Every entry in this file is a machine-learned estimate of what the listed functional would return, not a calculated or measured result. Some random noise has been added.

What does ML-estimated r2SCAN give for the best-site segregation energy (interface minus semiconductor interior) of an interstitial N atom at the FeGe/Ge(110) interface (remark: an idealized interface)? -2.1 eV.
What does ML-estimated r2SCAN give for the best-site segregation energy (interface minus semiconductor interior) of interstitial Mo at the interface of amorphous Lu0.8Ti0.2O1.6 on Si(001) (remark: an idealized interface; a learned potential made the glass)? about -0.18 eV.
The trapping energy (energy released when the neutral cluster binds one more neutral interstitial) obtained with ML-estimated HSE06 for the complex formed when the Nb interstitial joins the vacancy-dopant cluster Se4V in Ge (Fd-3m) is about 1.8 eV.
The ML-estimated r2SCAN result for the best-site segregation energy (interface minus semiconductor interior) of substitutional C at the TiCr2/Si(111) interface (remark: an idealized interface) is -0.89 eV.
Going by ML-estimated HSE06, the binding energy (cost of moving the two defects far apart, all species neutral) for a complex of a single W atom replacing Ge and the Ti-on-Ge substitution at nearest-neighbour separation in germanium should be about 1.10 eV.
Based on ML-estimated r2SCAN+rVV10, the relaxed separation work (lower of the values for leaving the impurity on the film or on the substrate) for the interface between Sb(0001) and Ni2Si(100) (Co2Si structure) containing 3.9e14 H atoms per square centimetre (remark: this method has passed no lab check, and failed one on pairs that react) is estimated at 1.1 J/m².
With exchange and correlation described by ML-estimated HSE06, the neutral-state binding energy for a defect pair in germanium with In substituting for Ge next to one Mn atom in place of a host Ge atom is -0.1 eV.
In the ML-estimated HSE06 description of B at a site normally held by Mg immediately neighbouring vanadium on the Mg sublattice in rock-salt MgO, the complex binding energy (sum of the two neutral formation energies minus that of the neutral pair) is 1.3 eV.
In the ML-estimated r2SCAN+rVV10 description of Au(111) on scheelite-type BaWO4(001) with S at an areal density of 10.6 nm^-2 between them (remark: this method failed a lab check: a work of adhesion's change between two substrates), the film-substrate work of separation (including relaxation, with the impurity remaining on the surface where it is more stable) is 0.24 J/m2.
At the ML-estimated HSE06 level, the association energy (energy released on pairing, with all species neutral) for a single C interstitial directly beside a substitutional Pd atom in germanium is 1.8 eV.
If ML-estimated r2SCAN is used for the Pd interstitial at the Mo3Ga/Si(111) interface (remark: an idealized interface), the resulting interfacial segregation energy (energy at the preferred interface site, taking the semiconductor interior as zero) is about -2.04 eV.
As for the Ni_i defect and one N atom in place of a host O atom side by side in rutile GeO2, the pair binding strength (energy by which the neutral pair lies below its separate neutral constituents) with ML-estimated HSE06 comes out at about 3.5 eV.
Using ML-estimated r2SCAN+rVV10, we find that the relaxed separation work (lower of the values for leaving the impurity on the film or on the substrate) for a film of Cu(111) on Nb-ended aluminium diboride-type NbB2(0001) with Cr at an areal density of 9.3 nm^-2 at the interface (remark: this method has passed no lab check, and failed one on pairs that react) is 3.3 J/m2.
The segregation energy (minimum dopant energy over interface sites minus its energy within the semiconductor) obtained with ML-estimated r2SCAN for an extra Nb atom between lattice sites in the interfacial region of ErSb/Si(110) (remark: an idealized interface) is about -1.14 eV.
